Rough figures, taken from calculations and perturbed at random

A single Al atom replacing Ge directly beside the O_i defect in alpha-Ge was studied in approximate HSE06, where its complex binding energy, Al_Ge(-1) + O_i(0) → Al_Ge–O_i(-1) equals 0.75 eV. A Ba_Hf substitution paired with an oxygen vacancy in monoclinic HfO2 was studied in approximate HSE06, where its binding energy of the -1 complex equals 2 eV. Within approximate HSE06, F in place of one O atom paired with Sb replacing a Sn atom in cassiterite (SnO2) is found to have a Fermi-level-dependent binding energy at the valence band's top of -0.25 eV. Within approximate HSE06, the Ti-on-Al substitution next to Zn substituting for Al in wurtzite AlN is found to have a binding energy evaluated at the valence band's top of 0.03 eV. A nearest-neighbor pair of an extra, interstitial fluorine atom and a zinc atom occupying a gallium site in wurtzite GaN was studied in approximate HSE06 (remark: Zn_Ga–F_i can rearrange into a lower defect; F_i can rearrange into a lower defect), where its association energy for Zn_Ga(-1) + F_i(0) → Zn_Ga–F_i(-1) equals 0.48 eV. Within approximate HSE06, a complex of phosphorus replacing a silicon atom and phosphorus in place of one silicon atom in zircon-type HfSiO4 is found to have a binding energy associated with P_Si(+1) + P_Si(+1) → P_Si–P_Si(+2) of -0.7 eV. Within approximate HSE06, the Cl_S-H_i complex in 2H-MoS2 (space group P63/mmc) is found to have a binding energy (positive if they attract) (Fermi level at the conduction band's bottom) of 0.95 eV. Pt on Si's site next to Sn on Si's site in Si-I was studied in approximate HSE06, where its stabilization energy of the pair in Pt_Si(+2) + Sn_Si(0) → Pt_Si–Sn_Si(+2) equals 0.46 eV. A complex of substitutional Mg on the Al site and the O monovacancy at nearest-neighbour separation in alpha-Al2O3 (space group R-3c) was studied in approximate HSE06, where its fixed-charge binding energy for Mg_Al(-1) + v_O(+1) → Mg_Al–v_O(0) equals 0.98 eV. Within approximate HSE06, the F_O-Sc_Hf pair in HfZrO4 (space group Pc) (an ordered alloy) is found to have a binding energy (positive if they attract) (Fermi level at the conduction band's bottom) of -0.16 eV. The P_C-S_C complex in 4H-SiC was studied in approximate HSE06, where its complex binding energy for total charge +2 equals -0.52 eV. Within approximate HSE06, a Ca_Ga substitution next to F on the O site in β-Ga2O3 is found to have a neutral binding energy of 4.29 eV. The 1NN complex of one Y atom in place of a host Ca atom with a single H interstitial in CaF2 (space group Fm-3m) was studied in approximate HSE06, where its binding energy (positive if they attract) (Y_Ca(+1) + H_i(-1) → Y_Ca–H_i(0)) equals 0.72 eV. Within approximate HSE06, F on O's site next to P on Si's site in orthorhombic Si2N2O is found to have a binding energy (positive if they attract) (Fermi level at the valence band's top) of -1.09 eV. The Si-on-N substitution in the first coordination shell of substitutional Si on the N site in β-Si3N4 was studied in approximate HSE06 (remark: Si_N–Si_N(-4) may not be converged; some electrons of Si_N–Si_N(-4) may be the host's own), where its binding energy (positive if they attract) (Si_N(-1) + Si_N(-1) + 2 e⁻ → Si_N–Si_N(-4)) equals 1.03 eV. Within approximate HSE06, the first-neighbour pair formed by one Sn atom in place of a host C atom and the C monovacancy in diamond (C) is found to have a binding energy of the pair in charge state -2 of 11.39 eV.